Machine-learning estimates, not calculations

| crystal | space group | case | theory | result |
|---|---|---|---|---|
| Si2N2O | Cmc21 | one Na atom in place of a host Si atom and O at a site normally held by N side by side | estimated HSE06 | binding energy of the neutral pair 6.07 eV |
| monoclinic Ga2O3 | - | Na-on-Ga substitution in the first coordination shell of the Al_Ga substitutional defect | estimated HSE06 | reaction energy gain for Al_Ga(0) + Na_Ga(-1) → Al_Ga–Na_Ga(-1) 0.08 eV |